GaSb/In0.8125Ga0.1875As0.125P0.875 on In0.75Al0.25As(001) was studied in ML-HSE06 + SOC (remark: this method failed a lab check), where its conduction-band edge of In0.8125Ga0.1875As0.125P0.875 above that of GaSb equals -0.57 eV.
single-layer WSi2N4/Cu(110) was studied in ML-r2SCAN+rVV10, where its unrelaxed interfacial cleavage energy equals 0.50 J/m2.
Pr3Nb3N8 in P21/c, no. 14 was studied in ML-HSE06 (remark: 4f levels left out), where its estimated bandgap energy equals 1.44 eV.
Within ML-r²SCAN, amorphous Cu63Zr22Au9Si6 (remark: a learned potential made the glass) is found to have a ρ of 8.94 g/cm3.